Machine-learning estimates for possibly hypothetical materials (not first-principles results):

[ML-r2SCAN+rVV10] AgGaSiS4 (space group I-4): hole effective mass mh* = 2.01 m_0
[ML-r2SCAN+rVV10, averaged at 300 K] CsSc2AgMo2S2O16 (space group R3m, #160): ⟨mh*⟩ = 20.2 m_0
[ML-r2SCAN+U] LaNiTeTiO6 (space group P3, #143): hole effective mass mh* = 5.3 m_0
[ML-r²SCAN] Ca4CrC4 (space group Pnma, #62): hole effective mass mh* = 1.95 m_0
[ML-r²SCAN] Ti3SnAs6Pd3O29 (space group P2/c): hole effective mass mh* = 6.8 m_0
[ML-r²SCAN] BiInO3 (space group C2/m, #12): hole effective mass mh* = 2.47 m_0
[ML-r2SCAN+U] CaNiSc4O8 (space group P2_1/c, #14): hole effective mass mh* = 7.4 m_0
[ML-r2SCAN+U] FeV3O9 (space group P-1, #2): hole effective mass mh* = 9.9 m_0
[ML-r2SCAN+rVV10] C4H6N14Ni (space group P-1, #2): hole effective mass mh* = 6.7 m_0
[ML-r²SCAN] CsOsC3O3Cl3 (space group P2_1/c, #14): hole effective mass mh* = 23.2 m_0
[ML-r2SCAN+rVV10] Ba3TiAs4 (space group Pnma, #62): hole effective mass mh* = 0.94 m_0
[ML-r2SCAN+U+rVV10] Mg8TcNi4MoO16 (space group Cmmm, #65): hole effective mass mh* = 5.0 m_0